At the ML-DFT-r2SCAN level, Ga–Te–Se glass (4 at.% Ga, 14 at.% Te and 82 at.% Se) (remark: a learned potential made the glass) shows an ε(0) of 12.6. According to ML-r2SCAN with HSE06 band edges, H in an interstitial position in triclinic Al2 Fe3 Si3 (space group P-1) (remark: further charges may be stable) has a (0/+1) defect level above the top of the valence band of 0.69 eV.